* thallium(0001) on a tin dioxide (101) (rutile structure) substrate: ML-r2SCAN+rVV10 with HSE06 band edges n-type Schottky barrier -0.25 eV